Wherever a method is named below, the value is a machine-learned estimate of what it would give, not a calculation or measurement. Some random noise has been added.

The short answer is that the surrogate r2SCAN best-site segregation energy for the Re/SiGe(110) interface with the vanadium interstitial (remark: an idealized interface) is -2.38 eV.
Property: bulk-to-interface transfer energy (dopant energy at the best interface site minus that in the semiconductor); system: one Be atom in place of a host Si atom placed at the amorphous La0.8Si0.2O1.6-on-Si(001) interface (remark: an idealized interface; a learned potential made the glass); surrogate r2SCAN value: -1.46 eV.
Going by surrogate r2SCAN, the segregation energy per atom (most stable interface position minus a position inside the semiconductor) for the LuSi/SiGe(001) heterointerface hosting the Pd_i defect (remark: an idealized interface) should be -1.22 eV.
This section concerns Be on the Si sublattice placed at the V3Ge (relaxed from COD 1538974)-on-Si(001) interface (remark: an idealized interface), whose bulk-to-interface transfer energy (dopant energy at the best interface site minus that in the semiconductor) in surrogate r2SCAN is about -2.54 eV.
Question: For an interstitial Pd atom at the plane of contact between PdGe and Ge(111) (remark: an idealized interface), what is the interface segregation energy (lowest-energy interface site minus semiconductor bulk site) in surrogate r2SCAN? Answer: -1.6 eV.
Based on surrogate r2SCAN, the segregation energy (negative when the best interface site is more stable than a site inside the semiconductor) for the F interstitial at the boundary between Si(001) and a film of amorphous Y0.8Sr0.2O1.4 (remark: an idealized interface; a learned potential made the glass) is estimated at about -2.15 eV.
Entry for one Ag atom in an interstitial position at the interface of ScIr (relaxed from COD 1537629) on Si(111) (remark: an idealized interface): surrogate r2SCAN interfacial segregation energy = about -1.7 eV.
We consider one H atom in an interstitial position where Mo3Si meets Si(110) (remark: an idealized interface), for which the surrogate r2SCAN best-site segregation energy is -0.9 eV.
Entry for one N atom in place of a host Si atom where V5Si3 (relaxed from COD 1539602) meets SiGe(001) (remark: an idealized interface): surrogate r2SCAN interface segregation energy (lowest-energy interface site minus semiconductor bulk site) = -3.7 eV.
The surrogate r2SCAN prediction for the best-site segregation energy (interface minus semiconductor interior) of substitutional C on the Si site where amorphous Lu0.8Ti0.2O1.6 meets Si(001) (remark: an idealized interface; a learned potential made the glass) is about -1.1 eV.
According to surrogate r2SCAN, the segregation energy for the W/Si(110) heterointerface hosting one Co atom in an interstitial position (remark: an idealized interface) equals about -2.0 eV.
Note on one N atom in place of a host Ge atom at the interface between amorphous HfO2 and Ge(001) (remark: an idealized interface; a learned potential made the glass): dopant segregation energy (positive if the dopant prefers the semiconductor interior to every interface site) with surrogate r2SCAN is about -1.7 eV.
We consider interstitial Pd sitting between the amorphous Ba0.8La0.2O1.1 film and the Si(001) surface (remark: an idealized interface; a learned potential made the glass), for which the surrogate r2SCAN best-site segregation energy is about -0.7 eV.
Question: For C on a host lattice site at the interface that Si(111) forms with LaGe (relaxed from COD 7222537) (remark: an idealized interface), what is the minimum segregation energy (interface minus semiconductor interior, at the most favourable site) in surrogate r2SCAN? Answer: about -0.9 eV.
For Sn on a host lattice site at the interface of ZrGa on Si(110) (remark: an idealized interface), the interface segregation energy (lowest-energy interface site minus semiconductor bulk site) expected from surrogate r2SCAN is -0.6 eV.
As for a single Fe interstitial at the boundary between Ge(110) and a film of WSi2 (remark: an idealized interface), the interfacial dopant segregation energy with surrogate r2SCAN comes out at about -3.0 eV.
